Approximate values from a learned model for known or invented materials (not first-principles results).

According to ML-r2SCAN+rVV10, amorphous S17Te83 (remark: a learned potential made the glass) has an elastic modulus (E) of 18.6 GPa.
At the ML-r2SCAN+rVV10 level, amorphous Si34.1Mg4.7O38N23.3 (remark: a learned potential made the glass) shows an elastic modulus (E) of 135 GPa.
According to ML-r2SCAN+rVV10, amorphous Al15.1Sn11.8Ti9O64.2 (remark: a learned potential made the glass) has an elastic modulus (E) of 141 GPa.
According to ML-r2SCAN+rVV10, amorphous Al18.5In13.4Zn10.1O58 (remark: a learned potential made the glass) has an elastic modulus (E) of 115 GPa.